Surrogate-model predictions

- film of TiSi$_2$(001) [Cmcm] on LaVO$_4$(010): estimated r2SCAN+rVV10 (remark: this method failed a lab check: work of separation) W$_{sep}$ 1.07 J m-2
- film of Ca$_3$PN(100) on SrCaSi(100): estimated r2SCAN+rVV10 W$_{sep}$ 1.39 J m-2
- P63/mmc MoS2(0001) on I4/mmm Ba2HfS4(110): estimated r2SCAN+rVV10 W$_{sep}$ 0.22 J m-2
- film of K$_2$UO$_4$(001) on Li$_3$NbO$_4$(100): estimated r2SCAN+rVV10 W$_{sep}$ 0.56 J m-2
- P3121 GaPO4(10-10) on P63/mmc MoS2(0001): estimated r2SCAN+rVV10 W$_{sep}$ 0.21 J m-2
- film of bcc W(111) on SnSe$_2$(0001): estimated r2SCAN+rVV10 (remark: this method failed a lab check: work of separation) W$_{sep}$ 2.96 J m-2
- film of Hf$_3$Si$_2$(111) on SnO$_2$(100): estimated r2SCAN+rVV10 (remark: this method failed a lab check: work of separation) W$_{sep}$ 4.98 J m-2
- film of MgCl$_2$(0001) on SrCu$_2$O$_2$(101): estimated r2SCAN+rVV10 W$_{sep}$ 0.31 J m-2
- film of hexagonal MoTe$_2$(0001) on GdVO$_4$(110): estimated r2SCAN+rVV10 W$_{sep}$ 0.3 J m-2
- film of Ir$_2$P(100) on CaUO$_4$(01$\bar{1}$2): estimated r2SCAN+rVV10 (remark: this method failed a lab check: work of separation) W$_{sep}$ 1.68 J m-2
- film of Co$_2$Si(001) on V(110): estimated r2SCAN+rVV10 W$_{sep}$ 5.38 J m-2
- C2 Ni5Ge3(100) on I-42d AgGaTe2(101): estimated r2SCAN+rVV10 (remark: this method failed a lab check: work of separation) W$_{sep}$ 1.8 J m-2
- film of LaPd$_3$(111) on CaMg$_2$As$_2$(0001): estimated r2SCAN+rVV10 (remark: this method failed a lab check: work of separation) W$_{sep}$ 1.36 J m-2
- film of YCu$_5$(10$\bar{1}$0) on MgV$_2$O$_6$(001): estimated r2SCAN+rVV10 (remark: this method failed a lab check: work of separation) W$_{sep}$ 2.11 J m-2
- film of Pt(111) on ScNi$_2$(110): estimated r2SCAN+rVV10 W$_{sep}$ 4.82 J m-2
- P63/mmc NiAs(10-10) on Pm-3m MgPd(110): estimated r2SCAN+rVV10 W$_{sep}$ 1.99 J m-2
- film of YI$_3$(0001) on NaCl(100): estimated r2SCAN+rVV10 W$_{sep}$ 0.16 J m-2
- Pt$_3$Sn(111) on top of Ta-terminated Ta$_2$N(0001) (ε-Fe2N type): estimated r2SCAN+rVV10 (remark: this method has passed no lab check, and failed one on pairs that react) W$_{sep}$ 5.52 J m-2
- film of NbP(001) on LaZn$_5$(10$\bar{1}$0): estimated r2SCAN+rVV10 W$_{sep}$ 3.3 J m-2
- film of hexagonal MoTe$_2$(0001) on LiZnN(110): estimated r2SCAN+rVV10 W$_{sep}$ 0.42 J m-2
- film of Nb$_3$Te(111) on UO$_2$F$_2$(0001): estimated r2SCAN+rVV10 (remark: this method failed a lab check: work of separation) W$_{sep}$ 1.99 J m-2
- film of LiPb(01$\bar{1}$2) on B$_6$O(01$\bar{1}$2): estimated r2SCAN+rVV10 (remark: this method failed a lab check: work of separation) W$_{sep}$ 2.04 J m-2
- film of LaRh$_2$(110) on V(100): estimated r2SCAN+rVV10 W$_{sep}$ 4.49 J m-2
- film of TiAl$_3$(101) on Si$_2$N$_2$O(100): estimated r2SCAN+rVV10 (remark: this method failed a lab check: work of separation) W$_{sep}$ 3.06 J m-2